Neural-network predictions for real and hypothetical materials (not calculations).

Calculations on Zr6Ti2Be4Al3N [Cm] with ML-r2SCAN yield an interband ε2 (1 eV) of 32.3.
Calculations on the (100) surface of C8H10Co2N2Hg [C2/c] with ML-r2SCAN+rVV10 yield a tensile surface stress averaged over directions of 0.05 N/m.
With ML-r2SCAN, we obtain for SbAsOSeS [P21/c, No. 14] (temperature: 300 K) a median speed (heat carriers) of 1.50 km/s.
Calculations on RbAgUS3 [Cmcm, No. 63] with ML-r2SCAN+rVV10 shifted to the HSE06 gap yield an estimated onset above band gap of 0.232 eV.